{"compound": "TlLi₂GaS₄", "space_group": "I4̄2m", "method": "ML-r2SCAN meta-GGA", "m_n* parallel to the (001) plane [m_0]": 0.32}
{"compound": "Zn₄V₂O₉", "space_group": "P3̄c1", "method": "ML-r2SCAN meta-GGA", "m_n* parallel to the (001) plane [m_0]": 1.95}
{"compound": "RaCaGe", "space_group": "P4/nmm", "method": "ML-r2SCAN meta-GGA", "m_n* parallel to the (001) plane [m_0]": 0.176}
{"compound": "BaCaPH", "space_group": "P6₃mc", "method": "ML-r2SCAN+rVV10", "m_n* parallel to the (001) plane [m_0]": 0.67}
{"compound": "Bi₄Po₃S₃", "space_group": "R3m", "method": "ML-r2SCAN+rVV10", "m_n* parallel to the (001) plane [m_0]": 0.149}
{"compound": "Cs₃Rb₃MgCl₈", "space_group": "R3̄m", "method": "ML-r2SCAN+rVV10", "m_n* parallel to the (001) plane [m_0]": 0.49}
{"compound": "RaCa₂V₂O₈", "space_group": "R3̄", "method": "ML-r2SCAN meta-GGA", "m_n* parallel to the (001) plane [m_0]": 5.3}
{"compound": "CaRh₂PdO₆", "space_group": "R3", "method": "ML-r2SCAN meta-GGA", "m_n* parallel to the (001) plane [m_0]": 2.88}
{"compound": "cesium europium trichloride (CsEuCl₃)", "space_group": "P4/mbm", "method": "ML-r2SCAN+rVV10", "m_n* parallel to the (001) plane [m_0]": 0.52}
{"compound": "RbK₂Mg₂Cl₇", "space_group": "I4/mmm", "method": "ML-r2SCAN+rVV10", "m_n* parallel to the (001) plane [m_0]": 0.41}
{"compound": "Cs4Y3ScP4O2", "space_group": "P3", "method": "ML-r2SCAN meta-GGA", "m_n* parallel to the (001) plane [m_0]": 0.63}
{"compound": "NaTl(PdF₄)₂", "space_group": "P3̄", "method": "ML-r2SCAN meta-GGA", "m_n* parallel to the (001) plane [m_0]": 3.2}